a-ZrO2/crystalline ZnAlC2 interface by ML-r2SCAN meta-GGA (remark: a learned potential made the glass) → unrelaxed work of separation 2.93 J m-2
amorphous Si75La25 oxynitride with 38% N by an ML model of a learned potential → ρ 3.80 g/cm3
K4Li12Pr2Te11 [Pm], evaluated at temperature T = 300 K by ML-r2SCAN+rVV10 → phonon thermal conductivity of the isotopically pure crystal 1.17 W/mK
Ca3Nb2O18V4 [P-1], point defect Li_Ca by ML-DD-RSH-CAM (remark: further charges may be stable) → E(-/0) - E_VBM 1.98 eV
a-SiO2-Ta2O5 (molar ratio 85.1:14.9) by ML-r2SCAN meta-GGA (remark: a learned potential made the glass) → predicted band gap including tail states 4.23 eV
As2Se3 [C2/m], Sr on As's site by ML-r2SCAN+rVV10 with HSE06 band edges (remark: further charges may be stable) → E(-/0) - E_VBM 0.02 eV
In8LaPd9Zr [P-31m] by ML-r2SCAN meta-GGA → predicted band-gap energy 0.00 eV
amorphous As11Si14Te31Se44 by an ML model of a learned potential → ρ 4.26 g/cm3